Estimates, from a fitted model

# ML-estimated high-frequency permittivity
Sr₂Mg₂Fe₁₂O₂₂ (strontium magnesium iron oxide) is 4.83
Mn₀.₈₆Ni₀.₁₄Se (manganese nickel selenide) is 8.7
HfO1.88Te0.12 (space group Fm-3m) is 4.96
CaTi₄Ni₃O₁₂ (calcium titanium nickel oxide) is 5.6
Sn₀.₉₇Mn₀.₀₃Se₂ (tin manganese selenide) is 9.4
Cd₀.₆₁Zn₀.₃₉O (cadmium zinc oxide) is 4.67
NaHoSe2 is 5.3
As₁₂BaOs₄ is 17.9